Surrogate-model predictions

| formula | system | functional | remark | (+1/0) charge transition level below the CBM [eV] |
|---|---|---|---|---|
| wurtzite AlN | W_Al-Zr_Al | ML-estimated HSE06 | shallow levels aren't counted | 1.61 |